Output of a DFT surrogate for possibly hypothetical materials

* amorphous Ge55As23Se22: ML-r2SCAN with HSE06's shift (remark: a learned potential made the glass; this method failed a lab check) predicted optical gap E_opt from Tauc extrapolation 0.5 eV
* S0.81Ga0.19 glass: ML-r2SCAN with HSE06's shift (remark: a learned potential made the glass; this method failed a lab check) predicted optical gap E_opt from Tauc extrapolation 2.0 eV
* amorphous Se69Al31 oxynitride with 13% N: ML-r2SCAN with HSE06's shift (remark: a learned potential made the glass; this method failed a lab check) predicted optical gap E_opt from Tauc extrapolation 4.3 eV
* Al0.59Zr0.41O1.71 glass: ML-r2SCAN with HSE06's shift (remark: a learned potential made the glass; this method failed a lab check) predicted optical gap E_opt from Tauc extrapolation 5.4 eV
* Lu0.65Ta0.2Hf0.15O1.78 glass: ML-r2SCAN with HSE06's shift (remark: a learned potential made the glass; this method failed a lab check) predicted optical gap E_opt from Tauc extrapolation 5.1 eV
* Nb0.85Bi0.15O2.35 glass: ML-r2SCAN with HSE06's shift (remark: a learned potential made the glass; this method failed a lab check) predicted optical gap E_opt from Tauc extrapolation 4.0 eV
* germanium yttrium boron aluminum oxynitride glass (Ge0.59Y0.15B0.13Al0.13O0.77N0.683): ML-r2SCAN with HSE06's shift (remark: a learned potential made the glass; this method failed a lab check) predicted optical gap E_opt from Tauc extrapolation 3.7 eV
* amorphous As31Si69: ML-r2SCAN with HSE06's shift (remark: a learned potential made the glass; this method failed a lab check) predicted optical gap E_opt from Tauc extrapolation 1.3 eV
* Zr0.73Al0.14Sc0.13O1.87 glass: ML-r2SCAN with HSE06's shift (remark: a learned potential made the glass; this method failed a lab check) predicted optical gap E_opt from Tauc extrapolation 5.2 eV
* Ti0.52Se0.35Si0.13 glass: ML-r2SCAN with HSE06's shift (remark: a learned potential made the glass; this method failed a lab check) predicted optical gap E_opt from Tauc extrapolation 2.6 eV
* As0.31Se0.29Si0.27Ge0.13 glass: ML-r2SCAN with HSE06's shift (remark: a learned potential made the glass; this method failed a lab check) predicted optical gap E_opt from Tauc extrapolation 1.3 eV
* amorphous In25Mg3Se60Te12: ML-r2SCAN with HSE06's shift (remark: a learned potential made the glass; this method failed a lab check) predicted optical gap E_opt from Tauc extrapolation 1.2 eV
* hafnium lanthanum oxynitride glass (Hf0.89La0.11O1.463N0.321): ML-r2SCAN with HSE06's shift (remark: a learned potential made the glass; this method failed a lab check) predicted optical gap E_opt from Tauc extrapolation 4.0 eV
* Si0.59Ba0.31Mg0.1O1.59 glass: ML-r2SCAN with HSE06's shift (remark: a learned potential made the glass; this method failed a lab check) predicted optical gap E_opt from Tauc extrapolation 6.1 eV
* amorphous Ga8Sb5Se87: ML-r2SCAN with HSE06's shift (remark: a learned potential made the glass; this method failed a lab check) predicted optical gap E_opt from Tauc extrapolation 1.3 eV
* amorphous Hf56Nb15Ca15Si14 oxide: ML-r2SCAN with HSE06's shift (remark: a learned potential made the glass; this method failed a lab check) predicted optical gap E_opt from Tauc extrapolation 4.6 eV